Estimates, from a fitted model

Table. ML-estimated band-gap energy [eV].
Ba2SrSbN 1.11
Cu$_2$GeSe$_{0.63}$S$_{2.37}$ 1.54
Al$_2$Se$_{1.7}$S$_{0.3}$O$_7$ 5.31
tetragonal BaPr$_2$CdS$_5$ (I4/mcm, #140) 2.43
Li$_3$AlAs$_2$ 1.87
Ca$_3$Ce$_2$Ge$_3$O$_9$ 2.18
NdYO$_3$ 5.39
CsBaPS$_4$ 3.96
K4(HfSe5)3 1.90
GaBi$_{0.01}$As$_{0.99}$ 1.29
LaCo0.15Pt0.85O3 (Pnma) 1.03
monoclinic Zn$_{0.95}$Mg$_{0.05}$TeSe$_2$ (Pm, #6) 1.32
Ga$_2$HgO$_4$ 2.98
K1.9Cs0.1SnAs2S6 1.93
CdGaSb0.8As0.2Se (R3m) 1.01
Ce0.92La0.08O1.95 3.19
Li0.5Tl0.5SbS2 1.89
K$_3$Y$_3$Se$_{16}$P$_4$ 2.17
Rb$_2$GeCl$_6$ 3.97
Na$_2$ZnS$_2$ 3.56
monoclinic Al$_{13}$Na$_3$Te$_{21}$ (Cm, #8) 2.28
Lu$_{0.4}$Y$_{0.6}$VO$_4$ 3.66
BaYb$_2$O$_4$ 4.36
TeSe$_{1.4625}$As$_{0.4875}$ 0.93